These calculated values have been blurred a little, so none is exact

When interstitial F next to interstitial F in bixbyite In2O3 (Ia-3) is calculated with approximate DFT-HSE06 (remark: F_i–F_i(+1) can rearrange into a lower defect; F_i–F_i(0) can rearrange into a lower defect; F_i–F_i can rearrange into a lower defect), the (0/+1) donor level above the valence band is 0.38 eV. When the yttrium–zirconium complex (Y_Hf–Zr_Hf) in monoclinic HfO2 is calculated with approximate DFT-HSE06, the Eb for EF = Ev + Eg/2 (energy cost of separating the pair) is 0.36 eV. When argon hopping between interstitial positions in Si3N4 (P6_3/m) (β-phase, charge state 0) is calculated with approximate DFT-r2SCAN, the energy barrier for migration along [0 0 1] is 0.32 eV. When an oxygen interstitial (O_i) in 4H-SiC is calculated with approximate DFT-HSE06, the (0/+1) donor level above the valence band is 0.28 eV. When the carbon–zinc complex (C_O–Zn_Al) in alpha-Al2O3 is calculated with approximate DFT-HSE06, the Eb for neutral defects (energy cost of separating the pair) is 2.89 eV. When the germanium–vacancy complex (Ge_Si–V_Si) in c-Si is calculated with approximate DFT-HSE06, the Eb for Ge_Si⁰ + V_Si⁰ → (Ge_Si-V_Si)⁰ (energy cost of separating the pair) is 0.31 eV. When F on O's site next to S on O's site in alpha-quartz SiO2 (P3221) is calculated with approximate DFT-HSE06 (remark: the host may rearrange around F_O–S_O(+2)), the Eb for F_O⁺¹ + S_O⁺¹ → (F_O-S_O)⁺² (energy cost of separating the pair) is -0.83 eV. When Mg on Zn's site next to a vacancy of O in InGaZnO4 (P2/m) (an ordered alloy) is calculated with approximate DFT-HSE06, the (0/+2) transition level above the valence band is 2.9 eV.